The numbers that follow are not calculations or measurements: all are machine-learned estimates of what the specified method would give. Some random noise has been added.

We report the ML-predicted r2SCAN relaxed work of adhesion for rock salt-type sodium fluoride (001) coated with gold (001), with 10.5 atoms of Cl per square nanometre at the boundary (remark: not checked against measurements) as about 0.1 J/m².
ML-predicted r2SCAN+rVV10 relaxed separation energy per unit area for Zr-terminated orthorhombic perovskite-type calcium zirconate (010) covered first with 11.7 Mn atoms per square nanometre and then with niobium (110) (remark: this method failed a lab check: a work of adhesion's change between two substrates): about 1.93 J/m².
ML-predicted r2SCAN predicts the minimum segregation energy (interface minus semiconductor interior, at the most favourable site) for an extra Cl atom between lattice sites located at the silicon (110)/PdGa (relaxed from COD 8103055) boundary (remark: an idealized interface) to be -3.0 eV.
The ML-predicted r2SCAN work of separation after relaxation for Cu₃Au (111) on zirconia (101) (tetragonal zirconia type) with a sheet density of 1.0e15 P atoms per cm² trapped beneath the film (remark: not checked against measurements) is 0.3 J/m².
